Crystal, Theory, Density [g/cm³]
amorphous Te69Se25Ge6, an ML model of a learned potential, 5.4